# Learned estimates of DFT results for possibly hypothetical materials (not calculations)

[ML-r2SCAN+rVV10] tetragonal Ge12H12Ag2CoN8 (P-421c): predicted least direct gap slope with log volume = 0.4 eV
[ML-r²SCAN] orthorhombic Nd2Bi2SeSO12 (P212121) (remark: 4f levels left out): predicted gap slope with log volume = -0.5 eV